# Values estimated by a neural network for possibly hypothetical materials

Task: estimate the ML-r2SCAN meta-GGA result for Cu3Ru on Al2O3, with 2 O/nm² at the interface (remark: a learned potential made the glass).
Answer: ideal work of separation with unrelaxed surfaces 1.82 J m-2

Q: What does ML-r2SCAN meta-GGA give for Sn on ZrO2, with 7 O/nm² at the interface (remark: a learned potential made the glass; this method failed a lab check)?
A: The effective gate work function φm,eff is 4.65 eV.

Task: estimate the ML-DFT (PBEsol) result for Zr2Fe3P6S2 (No. 166).
Answer: electrical resistivity at 300 K 56 μΩ cm

Task: estimate the ML-HSE06 hybrid DFT result for RaSrTi2O6 (C2/c).
Answer: ΔHf -3.14 eV atom⁻¹

Task: estimate the ML-r2SCAN+rVV10 result for CsBeSn2Br7 (No. 160).
Answer: valence-band hole effective mass 1.32 m_0

Q: What does ML-r2SCAN+rVV10 give for the Ag2F(10-10)/Zr2Se(010) interface (remark: this method failed a lab check)?
A: The work per unit area to separate the interface into two free surfaces is 3.39 J m-2.

Task: estimate the ML-HSE06 hybrid DFT result for Li_Ca in Ca5Sb2As2 (No. 64) (remark: further charges may be stable).
Answer: acceptor level (0/-) above Ev 0.04 eV

Task: estimate the ML-r2SCAN+rVV10 result for C3H3F3NNaO3Se (Pnma).
Answer: me* 5.1 m_0

Q: What does ML-r2SCAN+rVV10 give for Pm-3m LaPb3(100) on F-43m InSb(110) (remark: this method failed a lab check)?
A: The work per unit area to separate the interface into two free surfaces is 1.05 J m-2.

Q: What does ML-r2SCAN meta-GGA give for Zn3(BO3)F3 (No. 176)?
A: The valence-band hole effective mass is 4.5 m_0.

Q: What does ML-r2SCAN with HSE06's shift give for non-crystalline Si0.62Zr0.2Ca0.15Zn0.03O1.82 (remark: a learned potential made the glass; this method failed a lab check)?
A: The predicted optical band gap Eg from the Tauc plot is 5.90 eV.

Task: estimate the ML-r2SCAN+rVV10 result for V_Sb⁰ in SrSb2 (No. 11) (under antimony-rich conditions).
Answer: formation enthalpy 0.68 eV

Task: estimate the ML model of a dielectric-dependent hybrid + spin-orbit coupling result for PbTi0.25Ge0.75O3/SrSnO3 grown on AgNbO3(001) (remark: this method failed a lab check).
Answer: valence-band edge of PbTi0.25Ge0.75O3 above that of SrSnO3 1.57 eV

Q: What does ML-r2SCAN meta-GGA give for Ca2CdRuO6 (P21/c)?
A: The plasma energy ħω_p is 0.77 eV.

Q: What does ML-r2SCAN meta-GGA give for BaMoNbGe2 (No. 119)?
A: The ΔHf is -0.34 eV atom⁻¹.

Task: estimate the ML-r2SCAN and r2SCAN+rVV10 result for NaGaTe2 (I4/mcm).
Answer: static dielectric constant 17.1